Estimated by a model fitted to DFT

{"compound": "baddeleyite-type HfO2", "system": "W_Hf–Na_i center", "method": "estimated hybrid DFT (HSE06)", "remark": "shallow levels aren't counted", "(+1/0) donor level above the valence band [eV]": 4.52}
{"compound": "4H-SiC", "space_group": "P63mc", "system": "Au_C–O_C center", "method": "estimated hybrid DFT (HSE06)", "remark": "shallow levels aren't counted", "(+2/+1) double donor level above the valence band [eV]": 0.65}
{"compound": "cubic diamond (C)", "system": "As_C–Sc_C center", "method": "estimated hybrid DFT (HSE06)", "remark": "shallow levels aren't counted", "(+1/0) donor level above the valence band [eV]": 1.69}
{"compound": "theta-Al2O3", "system": "Mg_Al–Ti_Al center", "method": "surrogate hybrid DFT (HSE06)", "remark": "shallow levels aren't counted", "(+1/0) donor level above the valence band [eV]": 0.13}
{"compound": "baddeleyite (ZrO2)", "system": "Mg_Zr–P_O center", "method": "estimated hybrid DFT (HSE06)", "remark": "shallow levels aren't counted", "(+3/+1) transition level above the valence band [eV]": 2.8}
{"compound": "wurtzite AlN", "space_group": "P63mc", "system": "As on N's site next to interstitial N", "method": "estimated hybrid DFT (HSE06)", "remark": "shallow levels aren't counted", "(0/−1) acceptor level above the valence band [eV]": 3}
{"compound": "bixbyite In2O3", "space_group": "Ia-3", "system": "Sn_In–Fe_i center", "method": "ML-predicted hybrid DFT (HSE06)", "remark": "shallow levels aren't counted", "(+3/+2) triple donor level above the valence band [eV]": 1.55}
{"compound": "alpha-quartz SiO2", "space_group": "P3221", "system": "Se_O–Sn_Si center", "method": "estimated hybrid DFT (HSE06)", "remark": "shallow levels aren't counted", "(0/−1) acceptor level above the valence band [eV]": 6.01}
{"compound": "α-quartz GeO2", "space_group": "P3121", "system": "C_Ge–I_O center", "method": "estimated hybrid DFT (HSE06)", "remark": "shallow levels aren't counted", "(+2/+1) double donor level above the valence band [eV]": 0.75}
{"compound": "beta-Si3N4", "system": "C_N–C_N center", "method": "surrogate hybrid DFT (HSE06)", "remark": "shallow levels aren't counted", "(+2/+1) double donor level above the valence band [eV]": 0.85}
{"compound": "rocksalt MgO", "system": "F_O–v_O center", "method": "ML-predicted hybrid DFT (HSE06)", "remark": "shallow levels aren't counted", "(+1/0) donor level above the valence band [eV]": 6.43}